Estimates from a network trained on simulations for materials that may not exist.

When orthorhombic Sn₄MoPb₂Se₃O₁₈ in No. 36 is calculated with ML-HSE06, the predicted band gap with spin-orbit coupling is 3.34 eV.

We ran ML-r2SCAN+rVV10 on monoclinic YAgGeTe₃ in No. 11 and found that its gap slope with pressure is -60 meV/GPa.

When orthorhombic strontium selenide (Sr₃Se) in No. 44 is calculated with ML-r2SCAN+rVV10, the permittivity at 633 nm (ε2) is 5.3.

We ran ML-r2SCAN on rhombohedral Ba-Au-Sc compound BaAuSc₂ in No. 166 and found that its interband ε2 (1.5 eV) is 18.9.

When orthorhombic Zr₄C₂BiSe in No. 47 is calculated with ML-r2SCAN, the interband ε2 (1 eV) is 30.8.

We ran ML-r2SCAN on Ba2SrSi4Rh4 in C2221 and found that its interband ε2 (0.5 eV) is 40.8.

We ran ML-r2SCAN on tetragonal niobium cobalt boride (NbCo₂B₂) in No. 139 and found that its interband ε2 (0.5 eV) is 40.4.

We ran ML-r2SCAN+rVV10 and r2SCAN on orthorhombic Ca₂LaGeAs₃ in No. 29 and found that its hole polaron mass is 0.66 m_e.

We ran ML-r2SCAN+rVV10 and r2SCAN on cubic cadmium selenide (CdSe) in No. 216 and found that its electron polaron mass is 0.096 m_e.

When orthorhombic Ga₂SbAs₃ in No. 36 is calculated with ML-r2SCAN+rVV10, the elastic constant (C11) is 105 GPa.

We ran ML-r2SCAN on tetragonal TiTlCu₂AgSe₄ in No. 132 and found that its r2SCAN gap without the coupling is 1.20 eV.

We ran ML-r2SCAN on CaGd3N4 in Pm-3m and found that its volume is 15.3 Å³ per atom.

We ran ML-r2SCAN+rVV10 on tetragonal Ag(SbF₂)₂(PF₆) in No. 140 and found that its vibrational free energy (50 K) is 53.4 meV/atom.

When hexagonal Zr₅Si₃C in No. 193 is calculated with ML-r2SCAN, the interband ε2 (5 eV) is 11.0.

We ran ML-r2SCAN+rVV10 with HSE06 band edges on substitutional Fe on the In site in cubic In₈As₇P in No. 216 (in the growth regime where the defect forms most readily) (remark: further charges may be stable) and found that its formation energy with Fermi level at valence band top (charge 0) is 1.47 eV.

When trigonal Hg₂SeS in No. 156 is calculated with ML-HSE06, the reflectance below the gap is 0.252.